Predictions of a model fitted to DFT for materials that may not exist.

Calculations on the (010) face of HgBa2F6 (space group Cmce, #64) with ML-r²SCAN+rVV10 yield an ionization potential of 7.37 eV.
Calculations on the (010) face of Co2TaS5I (space group Pmmn, #59) with ML-r²SCAN+rVV10 yield an ionization potential of 5.62 eV.
Calculations on the (100) face of Ta2SiO7 (space group P-1, #2) with ML-r²SCAN+rVV10 yield an ionization potential of 7.92 eV.
Calculations on the (10-1) face of CrNa4SbSe6 (space group C2, #5) with ML-r²SCAN+U yield an ionization potential of 5.16 eV.